Estimated by a model fitted to DFT

According to surrogate r²SCAN+rVV10, P63/mmc AlTi4N3(0001) on Fm-3m ZrB12(111) has a work of separation of 8.3 J/m².

At the surrogate r²SCAN+rVV10 level, the tetragonal BaNb$_4$O$_6$(100)/hexagonal NbN(10-10) interface shows a work of separation of 3.9 J/m².

According to surrogate r²SCAN+rVV10, the hexagonal Co(10-11)/chalcopyrite AgInTe$_2$(110) interface (remark: this method failed a lab check: work of separation) has a work of separation of 1.7 J/m².

At the surrogate r²SCAN+rVV10 level, Tl(0001) bonded to NaTaO$_3$(010) (remark: this method failed a lab check: a work of adhesion's change between two substrates) shows a work of separation of 0.5 J/m².